Crystal	Space group	Theory	Remark	Result
triclinic Ag2CdGeTe3Se	P1, no. 1	ML-r2SCAN	-	formation enthalpy -0.24 eV atom⁻¹
melt-quenched amorphous N23Ni26Ti51	-	ML-r2SCAN	a learned potential made the glass	ΔE_form -0.86 eV atom⁻¹
(212) orthorhombic YbRhIn surface	Pnma, no. 62	ML-r2SCAN	-	surface energy 1.15 J m⁻²
tetragonal PdRhMn	P4/nmm, no. 129	ML-r2SCAN	-	bulk modulus B_0 171 GPa